Machine-learning estimates for known or invented materials (not first-principles results)

ML-r²SCAN gives the (102) surface of Sr3CdO4 in Pmmm (from the bulk band edges) an IP of 3.86 eV.

ML-r²SCAN with HSE06 band edges gives F_S in HgZnS₂ in Pna2₁ (in the growth regime where the defect forms most readily) (remark: further charges may be stable) a defect formation enthalpy with the Fermi energy at midgap of 0.59 eV.

ML-r²SCAN+rVV10 gives tetracalcium trialuminate (100) with an argon (100) overlayer, coincidence cell 2 (remark: this method failed a lab check) a work of separation W_sep of 0.13 J m-2.

ML-r²SCAN+D3 predicts that non-crystalline Te₃₄Ge₂₆Ga₂₃As₁₂Se₅ (remark: a learned potential made the glass) has a form. energy of -0.12 eV per atom.

ML-r²SCAN predicts that a (0001) slab of Ba₃NiRhO₆ in R3̄c (from the bulk band edges) has an IP of 3.10 eV.

ML-r²SCAN+U gives a (100) slab of Ti₂TaO₆ in P4̄2₁m (from the bulk band edges) an IP of 5.32 eV.

ML-r²SCAN gives a (010) slab of La₂GeSb in Cmcm a work function Φ of 3.84 eV.

ML-r²SCAN+rVV10 with HSE06 band edges gives monolayer BiOBr on Cd(10-10) (remark: this method failed a lab check) an n-type Schottky barrier of -0.39 eV.